Estimated by a model fitted to DFT

KTbS2(0001) [R-3m]/InS(010) [Pnnm] interface; ML-estimated r2SCAN+rVV10; work of separation: 0.34 J/m²